CaSc2MnC4 in C2/m by ML-r²SCAN -> rms Fermi velocity 2.6 ×10⁵ m/s